A fitted model's guesses

- S2Sc2Te (Immm, #71), H interstitial: an ML model of the study of a defect (r²SCAN+rVV10, against HSE06's band edges) (remark: further charges may be stable) defect's formation energy in mid-gap, under the growth that favours it 1.2 eV